Estimated by a model fitted to DFT

o-HfO2 (space group Pca21), complex of zirconium substituting for hafnium and a hafnium atom at an interstitial site by ML-estimated HSE06 (remark: shallow levels aren't counted) => +2/+1 charge-state transition energy above the VBM 4.54 eV
alpha-Al2O3 (space group R-3c), vacancy of Al next to interstitial O by ML-estimated HSE06 (remark: shallow levels aren't counted) => -2/-3 level relative to the VBM 2.96 eV
InGaZnO4 (space group P2/m), nearest-neighbour pair of one Sn atom in place of a host In atom and the Mg_Ga substitutional defect, an ordered alloy by estimated HSE06 (remark: shallow levels aren't counted) => +1/0 thermodynamic level (from VBM) 0.11 eV
bulk hexagonal BN, complex of In replacing a B atom and a B vacancy by surrogate HSE06 (remark: shallow levels aren't counted) => ε(0/-1) − E_V 2.42 eV
α-quartz SiO2, complex of a single As atom replacing Si and Zn on the Si sublattice at nearest-neighbour separation by ML-predicted HSE06 (remark: shallow levels aren't counted) => transition level above valence band (0/-1) 1.86 eV
wurtzite GaN, S occupying one N site immediately neighbouring Ti on the Ga sublattice by ML-predicted HSE06 (remark: shallow levels aren't counted) => transition level above valence band (+2/+1) 2.01 eV
4H-SiC, nearest-neighbour pair of Cl on the C sublattice and F substituting for C by ML-predicted HSE06 (remark: shallow levels aren't counted) => transition level for +2/+1 relative to the VBM 2.2 eV
Hf0.5Zr0.5O2 in hafnia's polar orthorhombic form, with Hf and Zr in alternate (001) planes, nearest-neighbour configuration of Na at a site normally held by Hf and a single Sc atom replacing Zr by ML-HSE06 (remark: shallow levels aren't counted) => thermodynamic charge transition level (0/-1) from the valence band 1.06 eV
monoclinic ZrO2, Ni_i defect paired with the Na-on-Zr substitution at nearest-neighbour distance by estimated HSE06 (remark: shallow levels aren't counted) => +2/+1 level, VBM-referenced 0.94 eV
beta-Ga2O3 (space group C2/m), nearest-neighbour configuration of interstitial Cl and a single Be atom replacing Ga by ML-HSE06 (remark: shallow levels aren't counted) => energy of the 0/-1 transition above the valence band top 3.4 eV
HfSiO4 (space group I41/amd), vacancy on the Hf site next to a Fe interstitial by ML-estimated HSE06 (remark: shallow levels aren't counted) => location of ε(-1/-2) above the valence band edge 2.29 eV
wurtzite AlN (space group P63mc), one Cl atom in place of a host N atom immediately neighbouring Si on the Al sublattice by ML-estimated HSE06 (remark: shallow levels aren't counted) => transition level above valence band (+1/0) 5.31 eV
β-Si3N4 (space group P63/m), O substituting for N in the first coordination shell of the Ba-on-Si substitution by surrogate HSE06 (remark: shallow levels aren't counted) => E(+1/0) − E_VBM 1.19 eV
hexagonal La2O3 (space group P-3m1), 1NN complex of one Na atom in an interstitial position with the C-on-La substitution by surrogate HSE06 (remark: shallow levels aren't counted) => +3/+2 level relative to the VBM 0.55 eV
cuprite Cu2O, As replacing an O atom next to interstitial F by estimated HSE06 (remark: shallow levels aren't counted) => +2/+1 level relative to the VBM 0.32 eV
α-quartz GeO2, Y at a site normally held by Ge immediately neighbouring the Be-on-Ge substitution by ML-estimated HSE06 (remark: shallow levels aren't counted) => position of the +1/0 level above the VBM 1.42 eV
orthorhombic Si2N2O, interstitial Co atom as a nearest neighbour of one Ba atom in place of a host Si atom by ML-predicted HSE06 (remark: shallow levels aren't counted) => +2/+1 charge-state transition energy above the VBM 0.53 eV
diamond, Pt on C's site next to interstitial O by estimated HSE06 (remark: shallow levels aren't counted) => location of ε(0/-1) above the valence band edge 3.32 eV
bixbyite In2O3, nearest-neighbour pair of Y substituting for In and the F_i defect by ML-HSE06 (remark: shallow levels aren't counted) => transition level above valence band (0/-1) 0.98 eV
Si-I, nearest-neighbor pair of a Co interstitial and a Se_Si substitution by surrogate HSE06 (remark: shallow levels aren't counted) => +1/0 level, VBM-referenced 1.02 eV